{"compound": "amorphous SiO2/HfO2 with a mixed-oxide dipole layer (75% La, 25% Sc)", "method": "ML-r2SCAN", "remark": "a learned potential made the glass; this method failed a lab check; the HfO2 is largely crystalline", "threshold shift [V]": -0.540}
{"compound": "tetragonal NbMnP4", "space_group": "P4/mmm", "method": "ML-r2SCAN", "shear modulus [GPa]": 104}